Th3Pd4 (space group R-3)
functional: ML-r2SCAN
Drude plasma frequency: 2.63 eV

Li5MgZnSb3 (space group Pm)
functional: ML-r2SCAN
clamped-ion permittivity ε_∞ computed with the r2SCAN functional: 9.6

MgGa2S4 (space group I-4)
functional: ML-r²SCAN, quasi-harmonic to first order
α_V/3 at 300 K (r2SCAN): 7.2 ppm/°C

amorphous Hf56La25Si10Zr9 oxide
functional: ML-r²SCAN+rVV10
remark: a learned potential made the glass
mass density ρ_m: 7.57 g/cm³

RuGe20Te2 (space group P-3m1), neutral Ge vacancy, Ge-rich
functional: ML-r²SCAN+rVV10
E_f: 1.72 eV

SrReNi9As2 (space group I422), (101) slab
functional: ML-r²SCAN+rVV10
WF: 3.80 eV

ML WSe2 supported on In(101)
functional: ML-r²SCAN+rVV10 with HSE06 band edges
remark: this method failed a lab check
Schottky barrier height for electrons: 0.52 eV

InGe (space group F-43m)
functional: ML-r2SCAN
room-temperature resistivity: 26.6 micro-ohm cm